Machine-learning estimates, not calculations

[estimated HSE06] zinc-blende ZnTe, B on the Zn site paired with a Zn vacancy [-1]: energy barrier for diffusion (excluding formation) = 1.93 eV
[ML-predicted r2SCAN] TaC [Fm-3m], Cr(C) diffusing via V(C), rock-salt: energy barrier for diffusion (excluding formation) = 4.07 eV